Surrogate-model predictions (not simulated directly):

ML-r2SCAN with HSE06 band edges gives a Be_B center in Mg2BO3F (Pnma) (growth conditions giving the lowest defect formation energy) (remark: further charges may be stable) a formation energy E_f of the defect with charge -1 for a Fermi level at the top of the valence band of 3.96 eV.

ML-r2SCAN+rVV10 with HSE06 band edges predicts that a Si_Mg center in ordered Mg0.5Cd0.5Te (I-42d) (growth conditions giving the lowest defect formation energy) (remark: further charges may be stable) has a formation energy E_f of the defect with charge -1 for a Fermi level at the top of the valence band of 3.92 eV.

ML-r2SCAN with HSE06 band edges predicts that I on Se's site in Ag2PSe3 (P212121) (in the growth that favours it most) (remark: further charges may be stable) has a formation energy E_f of the defect with charge -1 for a Fermi level at the top of the valence band of 2.68 eV.

ML-r2SCAN with HSE06 band edges predicts that a S_i center in Cu8Zn5VS10 (Pmmn) (growth conditions giving the lowest defect formation energy) (remark: further charges may be stable) has a formation energy E_f of the defect with charge -1 for a Fermi level at the top of the valence band of 3.37 eV.

ML-r2SCAN with HSE06 band edges predicts that a N_S center in SnKPS4 (P2_1/c) (growth conditions giving the lowest defect formation energy) (remark: further charges may be stable) has a formation energy E_f of the defect with charge -1 for a Fermi level at the top of the valence band of 2.72 eV.

ML-r2SCAN with HSE06 band edges predicts that a Zr_Nd center in Zr3Nd4O12 (P1) (growth conditions giving the lowest defect formation energy) (remark: further charges may be stable) has a formation energy E_f of the defect with charge -1 for a Fermi level at the top of the valence band of 5.72 eV.

ML-r2SCAN+rVV10 with HSE06 band edges predicts that a Fe_Mg center in ordered Mg0.25Hg0.75Te (P-43m) (growth conditions giving the lowest defect formation energy) (remark: further charges may be stable) has a formation energy E_f of the defect with charge -1 for a Fermi level at the top of the valence band of 1.63 eV.

ML-r2SCAN with HSE06 band edges predicts that N on O's site in Zr2WO4(AsO4)2 (Pbcn) (in the growth that favours it most) (remark: further charges may be stable) has a formation energy E_f of the defect with charge -1 for a Fermi level at the top of the valence band of 6.56 eV.

ML-r2SCAN+rVV10 with HSE06 band edges gives a F_Se center in ordered MgSe0.75S0.25 (Pmn2_1) (growth conditions giving the lowest defect formation energy) (remark: further charges may be stable) a formation energy E_f of the defect with charge -1 for a Fermi level at the top of the valence band of 5.30 eV.

ML-r2SCAN+rVV10 with HSE06 band edges predicts that C on As's site in Sr2MgAs2 (Cmc21) (in the growth that favours it most) (remark: further charges may be stable) has a formation energy E_f of the defect with charge -1 for a Fermi level at the top of the valence band of 2.97 eV.

ML-r2SCAN with HSE06 band edges predicts that a C_O center in Bi2Si3O9 (P6_3/m) (growth conditions giving the lowest defect formation energy) (remark: further charges may be stable) has a formation energy E_f of the defect with charge -1 for a Fermi level at the top of the valence band of 8.27 eV.

ML-r2SCAN with HSE06 band edges gives a V_Se center in AgDySe2 (I4_1md) (growth conditions giving the lowest defect formation energy) (remark: further charges may be stable) a formation energy E_f of the defect with charge -1 for a Fermi level at the top of the valence band of 4.22 eV.

ML-r2SCAN with HSE06 band edges predicts that N on O's site in HfGeO4 (I41/a) (in the growth that favours it most) (remark: further charges may be stable) has a formation energy E_f of the defect with charge -1 for a Fermi level at the top of the valence band of 5.47 eV.

ML-r2SCAN with HSE06 band edges predicts that Fe on S's site in Na4P2S7 (C2/c) (in the growth that favours it most) (remark: further charges may be stable) has a formation energy E_f of the defect with charge -1 for a Fermi level at the top of the valence band of 5.09 eV.

ML-r2SCAN with HSE06 band edges gives a Mo_W center in α-W2La2O9 (growth conditions giving the lowest defect formation energy) (remark: further charges may be stable) a formation energy E_f of the defect with charge -1 for a Fermi level at the top of the valence band of 3.84 eV.

ML-r2SCAN+rVV10 with HSE06 band edges gives a Ge_Pb center in Pb4CdTe4S (Imm2) (growth conditions giving the lowest defect formation energy) (remark: further charges may be stable) a formation energy E_f of the defect with charge -1 for a Fermi level at the top of the valence band of 1.47 eV.

ML-r2SCAN with HSE06 band edges predicts that a N_O center in Ca8SO7 (C2/m) (growth conditions giving the lowest defect formation energy) (remark: further charges may be stable) has a formation energy E_f of the defect with charge -1 for a Fermi level at the top of the valence band of 3.27 eV.

ML-r2SCAN with HSE06 band edges gives Ni on Se's site in Ag2CdSnSe4 (I-42m) (in the growth that favours it most) (remark: further charges may be stable) a formation energy E_f of the defect with charge -1 for a Fermi level at the top of the valence band of 2.55 eV.

ML-r2SCAN with HSE06 band edges gives an I_S center in GaCuTeS (Cc) (growth conditions giving the lowest defect formation energy) (remark: further charges may be stable) a formation energy E_f of the defect with charge -1 for a Fermi level at the top of the valence band of 3.65 eV.

ML-r2SCAN with HSE06 band edges predicts that a Mn_Ga center in ordered Ga0.75Al0.25P (I-42m) (growth conditions giving the lowest defect formation energy) (remark: further charges may be stable) has a formation energy E_f of the defect with charge -1 for a Fermi level at the top of the valence band of 1.67 eV.

ML-r2SCAN+rVV10 with HSE06 band edges gives a N_Te center in In2Ag2TeSe3 (C2) (growth conditions giving the lowest defect formation energy) (remark: further charges may be stable) a formation energy E_f of the defect with charge -1 for a Fermi level at the top of the valence band of 3.79 eV.

ML-r2SCAN with HSE06 band edges gives W on Nb's site in YNbO4 (I41/a) (in the growth that favours it most) (remark: further charges may be stable) a formation energy E_f of the defect with charge -1 for a Fermi level at the top of the valence band of 5.66 eV.

ML-r2SCAN with HSE06 band edges predicts that a F_O center in V2Cd2O7 (P-1) (growth conditions giving the lowest defect formation energy) (remark: further charges may be stable) has a formation energy E_f of the defect with charge -1 for a Fermi level at the top of the valence band of 5.18 eV.

ML-r2SCAN+rVV10 with HSE06 band edges predicts that a F_S center in GaS (P6_3/mmc) (growth conditions giving the lowest defect formation energy) (remark: further charges may be stable) has a formation energy E_f of the defect with charge -1 for a Fermi level at the top of the valence band of 2.99 eV.